Predictions of a model fitted to DFT for materials that may not exist.

compound; symmetry; functional; result
K2(SH)Br; P21/m; ML-hybrid DFT (HSE06); estimated least direct gap with spin-orbit coupling 4.7 eV
monoclinic Lu14AlInAs6Se15; P2/c; ML-r2SCAN+rVV10 shifted to the HSE06 gap; birefringence at 589 nm 0.23